Estimates, from a fitted model

Columns: ML-estimated elastic constant C44 [GPa]; ML-estimated average atomic volume [Å³ per atom]
CeMo$_{6}$ = 65, 17.28
Ti$_{0.95}$Sr$_{0.05}$O$_{2}$ = 83, 11.03
Pb$_{3}$MgSb$_{2}$O$_{9}$ = 54, 13.38
AlSe$_{2}$ = 12.3, 25.7
ZnSm$_{2}$O$_{4}$ = 45.3, 14.69
Mg$_{0.09}$Fe$_{0.91}$O [#225] = 56, 10.18
NbTiS = 96, 15.94
PRh4 = 74, 13.52
Nb$_{0.696}$Li$_{0.174}$B$_{2}$ = 187, 9.10
Y$_{3}$Si$_{2}$ = 54, 24.0
IrC = 102, 10.64
ordered K$_{0.5}$Rb$_{0.5}$I = 3.19, 47.0
Lu0.96In0.04I3 = 7.5, 41.2
SmSCl = 29.1, 23.9
Pb3BaNb2O9 = 39.9, 15.40
SePdSn3 = 21.7, 23.5